# Surrogate-model predictions for known or invented materials (not first-principles results)

Task: estimate the ML-r2SCAN+U result for Ca2VS4 (space group P21/c) (remark: without LO-TO splitting).
Answer: highest Γ-point phonon frequency 459 cm-1

Task: estimate the ML-r2SCAN+rVV10 result for Bi<sub>2</sub>S<sub>3</sub> (space group C2/m, monoclinic) (remark: without LO-TO splitting).
Answer: highest Γ-point phonon frequency 293 cm-1

Task: estimate the ML-r2SCAN+U result for SrNb<sub>2</sub>O<sub>6</sub> (space group Pbcn, orthorhombic) (remark: without LO-TO splitting).
Answer: highest Γ-point phonon frequency 872 cm-1

Task: estimate the ML-r2SCAN meta-GGA result for CdAlON (space group Pca21) (remark: without LO-TO splitting).
Answer: highest Γ-point phonon frequency 778 cm-1

Task: estimate the ML-r2SCAN+rVV10 result for K<sub>3</sub>As (space group P6<sub>3</sub>/mmc, hexagonal) (remark: without LO-TO splitting).
Answer: highest Γ-point phonon frequency 142 cm-1

Task: estimate the ML-r2SCAN meta-GGA result for Sc<sub>2</sub>Al<sub>4</sub>WO<sub>12</sub> (space group R-3, rhombohedral) (remark: without LO-TO splitting).
Answer: highest Γ-point phonon frequency 840 cm-1

Q: What does ML-r2SCANh give for CaSiO<sub>3</sub> (space group C2/c, monoclinic) (remark: without LO-TO splitting)?
A: The highest Γ-point phonon frequency is 1141 cm-1.

Task: estimate the ML-r2SCAN meta-GGA result for CaLa<sub>4</sub>Y<sub>4</sub>Ag<sub>2</sub>O<sub>14</sub> (space group Imm2, orthorhombic) (remark: without LO-TO splitting).
Answer: highest Γ-point phonon frequency 592 cm-1

Q: What does ML-r2SCAN meta-GGA give for BaGeSe3 (space group P212121) (remark: without LO-TO splitting)?
A: The highest Γ-point phonon frequency is 312 cm-1.

Q: What does ML-r2SCAN meta-GGA give for L12 NbRh<sub>3</sub> (remark: without LO-TO splitting)?
A: The highest Γ-point phonon frequency is 215 cm-1.

Task: estimate the ML-r2SCAN+rVV10 result for Sr<sub>6</sub>Hf<sub>5</sub>Se<sub>16</sub> (space group I4/mmm, tetragonal) (remark: without LO-TO splitting).
Answer: highest Γ-point phonon frequency 256 cm-1

Q: What does ML-r2SCAN meta-GGA give for Hf4Th2TiSiO16 (space group P-1) (remark: without LO-TO splitting)?
A: The highest Γ-point phonon frequency is 875 cm-1.

Task: estimate the ML-r2SCAN meta-GGA result for MgZrTa<sub>9</sub>IrRhW<sub>3</sub> (space group F-43m, cubic) (remark: without LO-TO splitting).
Answer: highest Γ-point phonon frequency 274 cm-1

Q: What does ML-r2SCAN meta-GGA give for Ni<sub>3</sub>N (space group Cmce, orthorhombic) (remark: without LO-TO splitting)?
A: The highest Γ-point phonon frequency is 659 cm-1.

Q: What does ML-r2SCAN+U give for olivine-type LiNiPO<sub>4</sub> (remark: without LO-TO splitting)?
A: The highest Γ-point phonon frequency is 1131 cm-1.

Task: estimate the ML-r2SCAN+rVV10 result for CsCl (space group Cmcm, orthorhombic) (remark: without LO-TO splitting).
Answer: highest Γ-point phonon frequency 142 cm-1

Task: estimate the ML-PBE0 result for LaZrSbO<sub>6</sub> (space group P312, trigonal) (remark: without LO-TO splitting).
Answer: highest Γ-point phonon frequency 676 cm-1

Q: What does ML-r2SCAN+U+rVV10 give for CoO(OH)2 (space group C2/c) (remark: without LO-TO splitting)?
A: The highest Γ-point phonon frequency is 3491 cm-1.

Task: estimate the ML-HSEsol result for H<sub>3</sub>CdGa<sub>2</sub>S<sub>2</sub>Cl<sub>6</sub> (space group P-1, triclinic) (remark: without LO-TO splitting).
Answer: highest Γ-point phonon frequency 2813 cm-1

Task: estimate the ML-r2SCAN meta-GGA result for CrSbAsSO<sub>11</sub> (space group P1, triclinic) (remark: without LO-TO splitting).
Answer: highest Γ-point phonon frequency 1102 cm-1

Q: What does ML-HSE06 hybrid DFT give for FeHfTaO6 (iron hafnium tantalum oxide) (space group Pna2_1, orthorhombic) (remark: without LO-TO splitting)?
A: The highest Γ-point phonon frequency is 859 cm-1.

Q: What does ML-r2SCAN meta-GGA give for Rb<sub>2</sub>Ti<sub>2</sub>InAg<sub>4</sub>Pt<sub>3</sub> (space group I4mm, tetragonal) (remark: without LO-TO splitting)?
A: The highest Γ-point phonon frequency is 253 cm-1.

Q: What does ML-r2SCAN meta-GGA give for HfSnF<sub>6</sub> (space group Fm-3m, cubic) (remark: without LO-TO splitting)?
A: The highest Γ-point phonon frequency is 590 cm-1.

Task: estimate the ML-HSEsol result for CaMgS<sub>2</sub> (space group R-3m, rhombohedral) (remark: without LO-TO splitting).
Answer: highest Γ-point phonon frequency 336 cm-1